Estimated by a model fitted to DFT

formula; functional; work of separation (WoS) [J m-2]
cubic AuZn(110) grown on tetragonal HfH2(112); ML-predicted r2SCAN+rVV10; 2.39
face-centered cubic Ac(111) grown on CsCl-type TiRe(111); ML-predicted r2SCAN+rVV10; 3.31
α-Tl(0001) grown on hexagonal Co(10-10); ML-predicted r2SCAN+rVV10; 2.09
Pm-3n V3Si(100) on I4/mmm HfH2(101); ML-predicted r2SCAN+rVV10; 3.14
Fm-3m VN(100) on Fd-3m LaRh2(100); ML-predicted r2SCAN+rVV10; 2.38
triclinic Ca2V2O7(100) grown on MoSi2-type OsAl2(001); ML-predicted r2SCAN+rVV10; 2.39
I41/amd WB(001) on P213 CoSi(100); ML-predicted r2SCAN+rVV10; 3.92
monoclinic Pd5B2(100) grown on orthorhombic V2C(110); ML-predicted r2SCAN+rVV10; 4.48